{"compound": "Sc2InS4", "space_group": "C2", "method": "ML-r²SCAN+rVV10", "direction-averaged coefficient of linear thermal expansion (CLTE) at 300 K [ppm/K]": 13.0}
{"compound": "LiYTeSe", "space_group": "#160", "method": "ML-r²SCAN+rVV10, quasi-harmonic to first order", "mean linear thermal expansion coefficient at 300 K from r2SCAN [ppm/K]": 19.9}
{"compound": "MoTi3", "space_group": "#187", "method": "ML-r²SCAN", "direction-averaged coefficient of linear thermal expansion (CLTE) at 300 K [ppm/K]": 7.5}
{"compound": "Hf3CTe", "space_group": "#63", "method": "ML-r²SCAN", "direction-averaged coefficient of linear thermal expansion (CLTE) at 300 K [ppm/K]": 8.0}
{"compound": "Y2MgMnC", "space_group": "P4/mmm", "method": "ML-r²SCAN", "direction-averaged coefficient of linear thermal expansion (CLTE) at 300 K [ppm/K]": 9.1}
{"compound": "MnGa2Pt", "space_group": "I4/mmm", "method": "ML-r²SCAN, quasi-harmonic to first order", "mean linear thermal expansion coefficient at 300 K from r2SCAN [ppm/K]": 16.2}
{"compound": "ordered TiSn0.5Si1.5", "space_group": "#59", "method": "ML-r²SCAN", "direction-averaged coefficient of linear thermal expansion (CLTE) at 300 K [ppm/K]": 10.9}
{"compound": "PrAg2Sn2", "space_group": "#160", "method": "ML-r²SCAN", "direction-averaged coefficient of linear thermal expansion (CLTE) at 300 K [ppm/K]": 15.7}
{"compound": "Zr6Ni16Sn7", "space_group": "Fm-3m", "method": "ML-r²SCAN, quasi-harmonic to first order", "mean linear thermal expansion coefficient at 300 K from r2SCAN [ppm/K]": 10.9}
{"compound": "Si3C", "space_group": "#21", "method": "ML-r²SCAN", "direction-averaged coefficient of linear thermal expansion (CLTE) at 300 K [ppm/K]": 3.5}
{"compound": "BeMoN2", "space_group": "#194", "method": "ML-r²SCAN", "direction-averaged coefficient of linear thermal expansion (CLTE) at 300 K [ppm/K]": 6.0}
{"compound": "Pu4Re6O19", "space_group": "#164", "method": "ML-r²SCAN, quasi-harmonic to first order", "mean linear thermal expansion coefficient at 300 K from r2SCAN [ppm/K]": 5.5}
{"compound": "FeO2", "space_group": "#60", "method": "ML-r²SCAN, quasi-harmonic to first order", "mean linear thermal expansion coefficient at 300 K from r2SCAN [ppm/K]": 7.3}
{"compound": "Mn6AlGe", "space_group": "#47", "method": "ML-r²SCAN", "direction-averaged coefficient of linear thermal expansion (CLTE) at 300 K [ppm/K]": 15.4}
{"compound": "TbPO4", "space_group": "#15", "method": "ML-r²SCAN, quasi-harmonic to first order", "mean linear thermal expansion coefficient at 300 K from r2SCAN [ppm/K]": 7.7}
{"compound": "Sc4C3", "space_group": "#220", "method": "ML-r²SCAN", "direction-averaged coefficient of linear thermal expansion (CLTE) at 300 K [ppm/K]": 8.9}